Properties predicted by machine learning for known or invented materials (not simulated directly).

1. a-SiO$_{2}$/samarium oxide/a-HfO$_{2}$ heterostructure: ML-r²SCAN (remark: a learned potential made the glass; this method failed a lab check; the HfO2 is largely crystalline) ΔV$_{th}$ -0.492 V
2. amorphous SiO$_{2}$/HfO$_{2}$ stack with an oxide layer whose cations are 50% gallium and 50% technetium: ML-r²SCAN (remark: a learned potential made the glass; this method failed a lab check; the HfO2 is largely crystalline) ΔV$_{th}$ -0.064 V